Neural-network predictions for materials that may not exist:

When tetragonal titanium trialuminide (001) deposited on tetragonal calcium hydride chloride (001) is calculated with ML-r2SCAN+rVV10, the interface dipole is 0.81 eV.

We ran ML-r2SCAN meta-GGA on NaBeSiF7 (space group R3, #146) and found that its magnetization M is 0.000 μB per atom.

We ran ML-r2SCAN meta-GGA on Pa5Zn (space group C2/m, #12) and found that its interband contribution to ε_2 at 5 eV is 8.7.

We ran ML-r2SCAN meta-GGA on Mn2Nb2Mo6Rh (space group Pc, #7) and found that its K is 209 GPa.

When U2PdB2 (space group I4/mmm, #139) is calculated with ML-r2SCAN+rVV10, the energy change from FM to the most stable non-FM ordering is -12 meV per magnetic atom.

We ran ML-r2SCAN meta-GGA on Mg2InPN4 (space group Pmn21, #31) and found that its largest piezoelectric energy harvesting (PEH) figure of merit is 12.69 GPa.

We ran ML-r2SCAN+rVV10 on Cs2Cd3Ge2S8 (space group P-1) (at 300 K) and found that its lattice thermal conductivity is 0.51 W m⁻¹ K⁻¹.

We ran ML-r2SCAN meta-GGA on Ag3VSe4 (space group P-43m) and found that its average phonon frequency ⟨ω⟩ is 145 cm-1.